ML-r2SCAN+rVV10 predicts that Al4FePt2 in R-3m, no. 166 (remark: without LO-TO splitting) has a highest phonon wavenumber at q = 0 (without LO–TO splitting) of 369 1/cm. ML-r²SCAN predicts that ZrCsFrGe3O9 in P63/m, no. 176 (remark: without LO-TO splitting) has a highest phonon wavenumber at q = 0 (without LO–TO splitting) of 924 1/cm. ML-r²SCAN gives La2SrC3 in Cmmm, no. 65 (remark: without LO-TO splitting) a highest phonon wavenumber at q = 0 (without LO–TO splitting) of 1489 1/cm. ML-r²SCAN gives SnSr3OSe4 in Immm, no. 71 (remark: without LO-TO splitting) a highest phonon wavenumber at q = 0 (without LO–TO splitting) of 465 1/cm. ML-r²SCAN predicts that KSrSi3AgO8 in P1, no. 1 (remark: without LO-TO splitting) has a highest phonon wavenumber at q = 0 (without LO–TO splitting) of 1105 1/cm. ML-r²SCAN gives AlCu4B3Se4S4 in I-42m (remark: without LO-TO splitting) a highest phonon wavenumber at q = 0 (without LO–TO splitting) of 642 1/cm. ML-r2SCAN+U gives GdYO2Te in I4mm (remark: without LO-TO splitting) a highest phonon wavenumber at q = 0 (without LO–TO splitting) of 500 1/cm. ML-r2SCAN+U predicts that TiMg3Sb2O6 in P-3m1, no. 164 (remark: without LO-TO splitting) has a highest phonon wavenumber at q = 0 (without LO–TO splitting) of 699 1/cm. ML-r²SCAN gives Ra2LaC3O9F in P21/m, no. 11 (remark: without LO-TO splitting) a highest phonon wavenumber at q = 0 (without LO–TO splitting) of 1532 1/cm. ML-HSEsol gives Ag3CuLa4S8 in P1, no. 1 (remark: without LO-TO splitting) a highest phonon wavenumber at q = 0 (without LO–TO splitting) of 324 1/cm. ML-r2SCAN+rVV10 predicts that ordered MgTe0.5Se0.5 in I-42d, no. 122 (remark: without LO-TO splitting) has a highest phonon wavenumber at q = 0 (without LO–TO splitting) of 296 1/cm. ML-r²SCAN gives AgTeIrS4O17 in C2/m, no. 12 (remark: without LO-TO splitting) a highest phonon wavenumber at q = 0 (without LO–TO splitting) of 1325 1/cm. ML-r²SCAN gives MoSr3N4 in Pmn21, no. 31 (remark: without LO-TO splitting) a highest phonon wavenumber at q = 0 (without LO–TO splitting) of 862 1/cm. ML-r2SCAN+U predicts that VCaF4 in I41md, no. 109 (remark: without LO-TO splitting) has a highest phonon wavenumber at q = 0 (without LO–TO splitting) of 492 1/cm. ML-r2SCANh gives ordered Mg0.75Cd0.125Hg0.125S in P21, no. 4 (remark: without LO-TO splitting) a highest phonon wavenumber at q = 0 (without LO–TO splitting) of 374 1/cm. ML-r²SCAN gives Sc2PdMgO6 in R-3, no. 148 (remark: without LO-TO splitting) a highest phonon wavenumber at q = 0 (without LO–TO splitting) of 648 1/cm. ML-r2SCAN+rVV10 predicts that Al2YLaSe4S2 in P-1, no. 2 (remark: without LO-TO splitting) has a highest phonon wavenumber at q = 0 (without LO–TO splitting) of 478 1/cm. ML-r2SCAN+rVV10 gives BiNi2Mg in P4/mmm, no. 123 (remark: without LO-TO splitting) a highest phonon wavenumber at q = 0 (without LO–TO splitting) of 260 1/cm. ML-r2SCAN+rVV10 predicts that BaAsF in Cmcm, no. 63 (remark: without LO-TO splitting) has a highest phonon wavenumber at q = 0 (without LO–TO splitting) of 263 1/cm. ML-r2SCAN+U gives MnNb2Tl2CrO8 in R-3 (remark: without LO-TO splitting) a highest phonon wavenumber at q = 0 (without LO–TO splitting) of 839 1/cm. ML-r²SCAN gives chromic anhydride in Pc, no. 7 (remark: without LO-TO splitting) a highest phonon wavenumber at q = 0 (without LO–TO splitting) of 1102 1/cm. ML-r2SCAN+U gives W2La2O9 in P4/mmm, no. 123 (remark: without LO-TO splitting) a highest phonon wavenumber at q = 0 (without LO–TO splitting) of 923 1/cm. ML-r²SCAN gives Ti4Ac4CaO15 in P-3c1, no. 165 (remark: without LO-TO splitting) a highest phonon wavenumber at q = 0 (without LO–TO splitting) of 783 1/cm. ML-r²SCAN predicts that TaInO2 in Pmm2, no. 25 (remark: without LO-TO splitting) has a highest phonon wavenumber at q = 0 (without LO–TO splitting) of 656 1/cm.